Estimates, from a fitted model

Columns: ML-estimated hardness H [gigapascals]; ML-estimated enthalpy of formation ΔH_f [eV/atom]
YbSnHg intermetallic: 1.8 -0.57
As$_{3}$Pt$_{2}$: 6.7 -0.39
VB$_{12}$ (vanadium boride): 33 -0.17
InSn$_{2}$S (indium tin sulfide): 1.3 -0.35
LiAlAu intermetallic: 4.0 -0.51
SrGa$_{2}$GeS$_{6}$ (R3, No. 146): 4.9 -1.1
Hf$_{0.13}$Ta$_{0.87}$C$_{0.94}$ (hafnium tantalum carbide): 21 -0.78
Eu$_{2}$RuW$_{2}$S$_{2}$O$_{16}$: 5.9 -2.2
SiPt3 (Pm-3n): 4.8 -0.59
In2FeTe4: 1.7 -0.33
Nd$_{2}$MnSnO$_{6}$ (neodymium manganese tin oxide): 7.5 -2.9
V$_{1.77}$Ge$_{2.23}$ (vanadium germanide) (Pm$\bar{3}$n, No. 223): 6.9 -0.27
YLa$_{2}$Al$_{2}$ intermetallic (I4/mmm, No. 139): 2.5 -0.42
Y2FeGe2: 6.5 -0.76
AgHgAsO3: 2.0 -0.8
Cr$_{2}$SiS$_{4}$: 4.0 -0.9